Estimates for ideal, clean interfaces

With ML-predicted r2SCAN+rVV10, we obtain for Ca(111) deposited on HfO2(−111) (baddeleyite type) (remark: this method failed a lab check: a work of adhesion's change between two substrates) a reversible work per unit area to separate the interface into two free surfaces of 1.31 J/m2.
Calculations on a Nb3Te(110) [Pm-3n]/Y2O3(110) [Ia-3] stack with ML-predicted r2SCAN+rVV10 (remark: this method failed a lab check: work of separation) yield a work per unit area to separate the interface into two free surfaces of 2.05 J/m2.
With ML-predicted r2SCAN+rVV10, we obtain for a BaH2(001) [Pnma]/KErS2(0001) [R-3m] stack a work per unit area to separate the interface into two free surfaces of 0.65 J/m2.
With ML-predicted r2SCAN+rVV10, we obtain for a ZrSi2(001) [Cmcm]/Y3TaO7(010) [C2221] stack (remark: this method failed a lab check: work of separation) a work per unit area to separate the interface into two free surfaces of 1.2 J/m2.
Calculations on Pm-3m Ti3AlN(111) on Pm-3m TiRu(111) with ML-predicted r2SCAN+rVV10 yield a work per unit area to separate the interface into two free surfaces of 4.83 J/m2.
Calculations on a CaCO3(0001) [R-3c]/Ga2O3(0001) [R-3c] stack with ML-predicted r2SCAN+rVV10 yield a work per unit area to separate the interface into two free surfaces of 1.18 J/m2.
Calculations on a Cr(100) [Im-3m]/WB2(0001) [P63/mmc] stack with ML-predicted r2SCAN+rVV10 yield a work per unit area to separate the interface into two free surfaces of 4.48 J/m2.
Calculations on an AgAlS2(101) [I-42d]/NaYS2(10-14) [R-3m] stack with ML-predicted r2SCAN+rVV10 yield a work per unit area to separate the interface into two free surfaces of 0.56 J/m2.
With ML-predicted r2SCAN+rVV10, we obtain for F-43m BeSe(110) on Pm-3m UO3(110) a work per unit area to separate the interface into two free surfaces of 0.62 J/m2.
Calculations on P63/mmc Tb(10-10) on Fd-3m HfMo2(100) with ML-predicted r2SCAN+rVV10 yield a work per unit area to separate the interface into two free surfaces of 3.78 J/m2.
With ML-predicted r2SCAN+rVV10, we obtain for a Co(110) [Fm-3m]/LiGa(110) [Fd-3m] stack a work per unit area to separate the interface into two free surfaces of 3.16 J/m2.
With ML-predicted r2SCAN+rVV10, we obtain for Mo(110) on Pd2Si(0001) (Fe2P structure) (remark: this method has passed no lab check, and failed one on pairs that react) a reversible work per unit area to separate the interface into two free surfaces of 3.87 J/m2.